## amorphous B82Mo18 oxide
ML-r2SCAN meta-GGA results
remark: a learned potential made the glass
low-frequency dielectric constant: 5.03

## ScInGa₂O₆ (R3), (10-14)-oriented surface
ML-r2SCAN meta-GGA results
ionization potential (IP): 6.71 eV

## YMn4In4Ti4 (I4/mmm), (110) surface
ML-r2SCAN meta-GGA results
surface energy γ: 1.39 J m⁻²

## BaRu electrode on a-SiO₂
ML-r2SCAN meta-GGA results
remark: a learned potential made the glass; this method failed a lab check
WF_eff: 2.82 eV

## amorphous Ti0.8Zr0.2O2 on GaN
ML-r²SCAN with hybrid band edges results
remark: a learned potential made the glass; this method failed a lab check
ΔEc (Ti₀.₈Zr₀.₂O₂ relative to GaN): 0.67 eV

## Ba₃Sr₄Ca₂In₃Rh₃ (P-3m1)
ML-r2SCAN meta-GGA results
bulk modulus B: 23.4 GPa

## MnCr₂O₈ (P-3)
ML-r²SCAN+U results
CBM effective mass: 4.2 mₑ

## K₂ThCl₆ (Pbcn), (110)-oriented surface
ML-r²SCAN+D4 results
surface energy γ: 0.22 J m⁻²

## amorphous gallium-silicon-arsenic-tellurium-selenium (2 at.% Ga, 12 at.% Si, 38 at.% As, 43 at.% Te and 5 at.% Se)
ML-r²SCAN+D3 results
remark: a learned potential made the glass
ΔEf: 0.05 eV atom⁻¹

## antiperovskite Ti₃AlN (100) on hexagonal Nb₅N₆ (10-10)
ML-r²SCAN+rVV10 results
remark: this method failed a lab check
interface separation energy: 4.37 J m⁻²

## β-In₀.₅Al₁.₅O₃/β-Ga₀.₇₅Al₁.₂₅O₃ heterostructure on β-Ga₂O₃(−201)
an ML model of a dielectric-dependent hybrid with spin–orbit coupling results
remark: this method failed a lab check
Ec(β-Al₁.₂₅Ga₀.₇₅O₃) - Ec(β-Al₁.₅In₀.₅O₃): 0.02 eV

## Pt (110)–single-layer h-BN interface
ML-r²SCAN+rVV10 results
unrelaxed separation energy per unit area: 0.71 J m⁻²